Machine-learning estimates, not calculations

## corundum (Al<sub>2</sub>O<sub>3</sub>), (Cu<sub>i</sub> + C<sub>Al</sub>) complex
ML-estimated HSE06 results
remark: shallow levels aren't counted
transition level above valence band (+3/+2): 2.11 eV

## 3C-SiC [F-43m, no. 216], (Ga<sub>C</sub> + B<sub>Si</sub>) complex
ML-HSE06 results
binding energy (positive if they attract) (B_Si(0) + Ga_C(+2) → B_Si–Ga_C(+2)): 2.45 eV